Pmmn CuTe(001) on Fm-3m MgS(100) / ML-r²SCAN+rVV10 (remark: this method failed a lab check) / ideal work of separation: 0.30 J m-2
monoclinic TiO(20-1) with a monoclinic MoO2(100) overlayer / ML-r²SCAN+rVV10 (remark: this method failed a lab check) / ideal work of separation: 2.97 J m-2
monoclinic As2Se3(010) with a FeB-type ZrGe(110) overlayer / ML-r²SCAN+rVV10 (remark: this method failed a lab check) / ideal work of separation: 1.23 J m-2
hexagonal MoS2(0001) with a body-centered cubic Li(110) overlayer / ML-r²SCAN+rVV10 (remark: this method failed a lab check) / ideal work of separation: 0.97 J m-2
trigonal Te(10-10) with a monoclinic As2Se3(010) overlayer / ML-r²SCAN+rVV10 (remark: this method failed a lab check) / ideal work of separation: 0.29 J m-2
P63/mmc Ti2AlN(0001) on F-43m AlP(110) / ML-r²SCAN+rVV10 (remark: this method failed a lab check) / ideal work of separation: 3.13 J m-2
hexagonal AlN(10-10) with a rhombohedral Sb2Te3(0001) overlayer / ML-r²SCAN+rVV10 (remark: this method failed a lab check) / ideal work of separation: 0.52 J m-2
Fm-3m Pt(110) on P63/mmc Zr3Al3C5(0001) / ML-r²SCAN+rVV10 (remark: this method failed a lab check) / ideal work of separation: 4.64 J m-2
monoclinic ZnSiO3(100) with a rhombohedral Y2C(0001) overlayer / ML-r²SCAN+rVV10 (remark: this method failed a lab check) / ideal work of separation: 2.82 J m-2
Fm-3m Li2O(111) on I-42d CdSnAs2(110) / ML-r²SCAN+rVV10 (remark: this method failed a lab check) / ideal work of separation: 0.33 J m-2
monoclinic HfSe3(001) with a body-centered cubic Na(100) overlayer / ML-r²SCAN+rVV10 (remark: this method failed a lab check) / ideal work of separation: 1.21 J m-2
cubic PbTe(100) with a tetragonal SrO2(001) overlayer / ML-r²SCAN+rVV10 (remark: this method failed a lab check) / ideal work of separation: 0.38 J m-2
hexagonal BaAgSb(11-20) with a tetragonal Ta2Si(112) overlayer / ML-r²SCAN+rVV10 (remark: this method failed a lab check) / ideal work of separation: 1.99 J m-2
face-centered cubic Rh(111) with a pyrochlore La2Sn2O7(100) overlayer / ML-r²SCAN+rVV10 (remark: this method failed a lab check) / ideal work of separation: 1.79 J m-2
monoclinic Pb2O3(10-1) with a cubic SrMg(100) overlayer / ML-r²SCAN+rVV10 (remark: this method failed a lab check) / ideal work of separation: 4.29 J m-2
hexagonal BeO(10-10) with an orthorhombic LiB3O5(100) overlayer / ML-r²SCAN+rVV10 (remark: this method failed a lab check) / ideal work of separation: 0.84 J m-2
rhombohedral Y6WO12(11-20) with a monoclinic SrBi2O4(100) overlayer / ML-r²SCAN+rVV10 (remark: this method failed a lab check) / ideal work of separation: 0.76 J m-2
CrVO4-type InVO4(010) with a rhombohedral LaAlO3(01-12) overlayer / ML-r²SCAN+rVV10 (remark: this method failed a lab check) / ideal work of separation: 1.83 J m-2
orthorhombic Zn2SnO4(010) [spinel (110)] with a chalcopyrite MgGeP2(001) overlayer / ML-r²SCAN+rVV10 (remark: this method failed a lab check) / ideal work of separation: 2.36 J m-2
P4/nmm LaOCl(001) on R-3 Te4O9(0001) / ML-r²SCAN+rVV10 (remark: this method failed a lab check) / ideal work of separation: 0.30 J m-2
Fd-3m ScNi2(100) on Fm-3m SnF3(100) / ML-r²SCAN+rVV10 (remark: this method failed a lab check) / ideal work of separation: 3.21 J m-2
Pnma GeS(001) on F-43m ScNiSb(110), fit 3 / ML-r²SCAN+rVV10 (remark: this method failed a lab check) / ideal work of separation: 1.20 J m-2
Im-3m Na(110) on P63mc PbI2(0001) [4H polytype] / ML-r²SCAN+rVV10 (remark: this method failed a lab check) / ideal work of separation: 0.41 J m-2
orthorhombic Bi2TeO6(110) with a hexagonal Ta2AlC(0001) overlayer / ML-r²SCAN+rVV10 (remark: this method failed a lab check) / ideal work of separation: 4.92 J m-2